| Compound | Symmetry | Case | Method | Remark | Result |
|---|---|---|---|---|---|
| Y$_6$GaTe$_3$Sn$_2$ | C2/m, No. 12 | - | ML-r²SCAN+rVV10 | - | E$_{coh}$ with spin-orbit coupling 4.72 eV per atom |
| GaGeS | R$\bar{3}$m, No. 166 | vacant S site, defect formation energy minimized over growth conditions | ML-r²SCAN+rVV10 with HSE06 band edges | further charges may be stable | defect formation energy at the valence band maximum (q = +2) 2.26 eV |